Properties predicted by machine learning:

- monoclinic InAsSe3 (No. 11): ML-r2SCAN+rVV10 widest phonon gap 0 cm-1